Estimates, from a fitted model

For each compound: ML-estimated hardness [GPa]; ML-estimated volume per atom [Å³]; ML-estimated Debye temperature [K]; ML-estimated formation enthalpy [eV/atom]
LuAl3C3 is 13 12.13 653 -0.51
VGa12 is 2.7 17.58 252 -0.10
TlCdP is 1.5 24.7 163 -0.09
Na0.96In1.83Sn0.17O4 is 5.4 12.38 406 -1.9
Be2Mo is 12 10.32 739 -0.32
Os2N is 12 11.65 392 0.20
HfNbTaTiAlC5 is 21 11.21 596 -0.79
Sc26In9Ru8 is 5.3 20.9 309 -0.59
SrMoAgS3 is 2.3 21.4 245 -1.1
SrDyAgS3 is 2.2 22.9 263 -1.8
Sr4NbNi2SN5 is 5.8 16.76 354 -1.1
SrScAgSe3 is 1.8 23.8 232 -1.6
ZrCu5Pt15 is 3.2 14.57 278 -0.25
K4Cu3O5 is 2.7 17.21 297 -1.2
Tl4HgTe3 is 0.74 31.3 105 -0.26
CaGeAs2 is 4.3 24.3 238 -0.60
ZrGeP5 is 7.3 18.09 419 -0.50
Sr3BaTm2Te7 is 1.8 34.8 182 -1.8
C13Sb2 is 25 11.38 526 0.40
Ti0.59Zr0.41C is 26 11.63 800 -1.0
YCl1.14H0.76 is 2.5 19.54 299 -1.8
Gd2CsCuN4 is 6.0 16.77 308 -0.9
CrAlNiGe is 5.7 13.23 431 -0.32
Bi2Ti1.6Sn0.4O7 (space group Fd-3m, no. 227) is 5.7 12.96 364 -2.2